Machine-learning estimates (not simulated directly).

Al$_4$Sb$_2$N (I4/mmm) / ML-r2SCAN / states at Fermi level: 0.292 per eV per atom
C$_{40}$H$_{26}$K$_2$N$_8$ (C2/c) / ML-r2SCAN+rVV10 shifted to the HSE06 gap / efficiency of an ideal solar cell 0.5 μm thick by direct absorption: 3.9 %
Sr$_2$Ni$_2$Ga$_3$ (C2/m) / ML-r2SCAN / Young's modulus: 88 GPa
Zr$_4$C$_3$P (P6$_3$/mmc) / ML-r2SCAN / states at Fermi level: 0.195 per eV per atom